Predictions of a model fitted to DFT for real and hypothetical materials (not calculations).

Q: What does ML-DFT-r2SCAN give for orthorhombic TiRhIrAl (space group Pmmm)?
A: The stiffness coefficient c13 is 186 GPa.